Estimates from a network trained on simulations (not simulated directly)

- TiAl3 (112)/LiCl (100) interface: ML-r2SCAN+rVV10 (remark: this method failed a lab check) work of separation 0.36 J/m²
- junction between SrSn0.75Ge0.25O3 and PbTiO3, pseudomorphic on Sr0.5Pb0.5Ti0.75Ge0.25O3(001): an ML model of a dielectric-dependent hybrid+SOC (remark: this method failed a lab check) valence band offset ΔEv (positive if lower in the second layer) -1.70 eV
- single-layer MoSe2 in contact with 1T-TaS2: ML-r2SCAN+rVV10 with HSE06 band edges (remark: this method failed a lab check) barrier height ΦBn 1.27 eV
- junction between KTa0.75Nb0.25O3 and PbTi0.25Ge0.75O3, pseudomorphic on NaSbO3(001): an ML model of a dielectric-dependent hybrid+SOC (remark: this method failed a lab check) valence band offset ΔEv (positive if lower in the second layer) -1.15 eV
- H18C20I5N9 [P2221, no. 17]: ML-r2SCAN B0 9.3 GPa
- a-Te0.44Si0.34Sr0.22O1.78: ML-r2SCAN with HSE06's shift (remark: a learned potential made the glass; this method failed a lab check) predicted Tauc-plot optical bandgap 3.96 eV
- SrCO3 [R-3c], (11-20) surface: ML-r2SCAN+rVV10 ionisation energy 5.70 eV
- BiAt2F [Immm, no. 71]: ML-vdW-DF-cx heat of formation -0.89 eV per atom
- YZn2Al5 [Immm, no. 71], (103) facet: ML-r2SCAN surface energy σ 0.85 J/m²
- V3Sn on Si(110), with segregated Te: ML-r2SCAN with HSE06 band edges (remark: this method failed a lab check) barrier height ΦBn 0.23 eV
- RbNd2CuO4 [P21, no. 4]: ML-r2SCAN high-frequency dielectric constant ε∞ 4.10
- In0.3125Ga0.6875Sb/In0.4375Al0.5625As0.5Sb0.5 on InAs(001): ML-HSE06+SOC (remark: this method failed a lab check) valence band offset ΔEv (positive if lower in the second layer) 0.65 eV
- CaRhPt2B [P4/mmm, no. 123]: ML-r2SCAN heat of formation -0.69 eV per atom
- KBrF6 [R-3, no. 148], (11-20) facet: ML-r2SCAN ionisation energy 8.44 eV
- interface between Nb3Sb and Ge (100): ML-r2SCAN energy per unit interface area 0.82 J/m²
- VRu2B [P63/mmc, no. 194]: ML-r2SCAN plasma energy 3.47 eV
- Cs3K2NaI6 [C2/m], (131) surface, from the bulk band edges: ML-r2SCAN+rVV10 ionisation energy 5.63 eV
- Ca5Sn2Bi6 [Pbam]: ML-r2SCAN+rVV10, quasi-harmonic to first order mean linear thermal expansion coefficient at 300 K from r2SCAN 17.1 ppm/K
- film of In (101) on scheelite-structured BaWO4 (001): ML-r2SCAN+rVV10 (remark: this method failed a lab check) work of separation 0.36 J/m²
- Mo2F [Fddd, no. 70], neutral molybdenum vacancy (V_Mo), Mo-rich limit: ML-r2SCAN ΔEf 0.89 eV
- As4(P2Se6)3 [P21/c, no. 14], selenium vacancy (V_Se): ML-HSE06 (remark: further charges may be stable) acceptor ionization energy (-1/0) 1.89 eV
- Ti3GeO8 [P-43m, no. 215], germanium antisite on the titanium site (Ge_Ti): ML-r2SCAN with HSE06 band edges (remark: further charges may be stable) charge-state transition level (0/+1) referenced to the VBM 0.78 eV
- IrIn3 [P42/mnm, no. 136], (110) facet: ML-r2SCAN r²SCAN adsorption energy of S -1.20 eV
- amorphous N35Nb43H22 at 2.968 g/cm³: ML-r2SCAN+rVV10 (remark: a learned potential made the glass) Young's modulus (Y) 337 GPa
- film of Re (0001) on α-MoB-structured WB (110): ML-r2SCAN+rVV10 (remark: this method failed a lab check) work of separation 4.81 J/m²
- Na7VSiGe7W7 [Imma, no. 74]: ML-r2SCAN room-temperature resistivity 76 uOhm cm
- hexagonal BN (0001) with a MgAl2O4 (100) overlayer: ML-r2SCAN+rVV10 with HSE06 band edges valence band offset ΔEv (positive if lower in the substrate) -2.44 eV
- HfOsAs [P-62m], (10-11) surface: ML-r2SCAN surface energy σ 1.50 J/m²
- YGe3 (010) on top of AlF3 (0001): ML-r2SCAN+rVV10 with HSE06 band edges (remark: this method failed a lab check) barrier height ΦBn 2.53 eV
- Mg3CrN4 [P-1, no. 2], nitrogen vacancy (V_N): ML-r2SCAN with HSE06 band edges (remark: further charges may be stable) charge-state transition level (0/+1) referenced to the VBM 1.77 eV
- amorphous HfO2 with a crystalline HfW overlayer, interfacial oxygen 2 nm⁻²: ML-r2SCAN (remark: a learned potential made the glass) work of adhesion Wad for rigid separation 3.69 J/m²
- a-Ge15Sc85: ML-r2SCAN+rVV10 (remark: a learned potential made the glass) ρ 3.39 g cm⁻³